Estimated by a model fitted to DFT

Compound, Method, Remark, Ideal work of separation [J/m²]
Fm-3m Au(110) on Pnma Nb2C(011), estimated r²SCAN+rVV10, -, 3.07
Pnma IrSi(101) on Pm-3m TbHg(110), estimated r²SCAN+rVV10, -, 2.83
P42/mnm IrO2(110) on I-4 Ni3P(110), estimated r²SCAN+rVV10, -, 1.95
L21 Co2FeAl (100) on top of tetragonal Cu2HgSiTe4 (001), estimated r²SCAN+rVV10, this method failed a lab check: work of separation, 2.37